# ML estimates for real and hypothetical materials (not calculations)

With ML-r2SCAN, we obtain for tetragonal In4 Pd15 Pt1 in #123 a cohesive energy with spin-orbit coupling of 4.19 eV/atom.

Calculations on hexagonal Cr4 Ga1 Sb3 in #194 with ML-r2SCAN yield a cohesive energy with spin-orbit coupling of 3.07 eV/atom.

Calculations on NaTeO2F in P21/m with ML-r2SCAN yield a cohesive energy with spin-orbit coupling of 3.70 eV/atom.

Calculations on monoclinic Ni4 Pd1 Sn1 in #10 with ML-r2SCAN+rVV10 yield a cohesive energy with spin-orbit coupling of 4.50 eV/atom.